Estimates for ideal, clean interfaces

Within estimated r2SCAN+rVV10, SrHg (110) [Pm-3m] on an YP (100) [Fm-3m] substrate is found to have an ideal work of separation of 1.1 J m-2.
Ag2O (100) [Pn-3m] on a Ba2ZnAs2 (010) [Ibam] substrate was studied in estimated r2SCAN+rVV10, where its ideal work of separation equals 2 J m-2.
Within estimated r2SCAN+rVV10, V2C (010) [Pbcn] on a MgAg (110) [Pm-3m] substrate is found to have an ideal work of separation of 2.7 J m-2.
RuO2 (101) [P4_2/mnm] on a Ni3N (0001) [P6_322] substrate was studied in estimated r2SCAN+rVV10, where its ideal work of separation equals 2.9 J m-2.
SmRh (111) [Pm-3m] on a ZnTiO3 (0001) [R-3] substrate was studied in estimated r2SCAN+rVV10 (remark: this method failed a lab check: work of separation), where its ideal work of separation equals 2.8 J m-2.
Within estimated r2SCAN+rVV10, MoSi2 (110) [I4/mmm] on an InS (010) [Pnnm] substrate (remark: this method failed a lab check: work of separation) is found to have an ideal work of separation of 1.6 J m-2.
Ca4As2O (001) [I4/mmm] on an AlSb (100) [F-43m] substrate was studied in estimated r2SCAN+rVV10, where its ideal work of separation equals 1 J m-2.
RuGa2 (111) [Fddd] on a Li2PdO2 (001) [Immm] substrate was studied in estimated r2SCAN+rVV10, where its ideal work of separation equals 1.3 J m-2.
Within estimated r2SCAN+rVV10, HfIr3 (100) [Pm-3m] on a NaCl (100) [Fm-3m] substrate (remark: this method failed a lab check: work of separation) is found to have an ideal work of separation of 1 J m-2.
P-3m1 HfTe2(0001) on Im-3m Mo(110) was studied in estimated r2SCAN+rVV10, where its ideal work of separation equals 1.5 J m-2.
TaNi2 (001) [I4/mmm] on a LaCd (110) [Pm-3m] substrate was studied in estimated r2SCAN+rVV10, where its ideal work of separation equals 3.2 J m-2.
Within estimated r2SCAN+rVV10, NbGa3 (101) [I4/mmm] on a NbN (10-10) [P-6m2] substrate is found to have an ideal work of separation of 2 J m-2.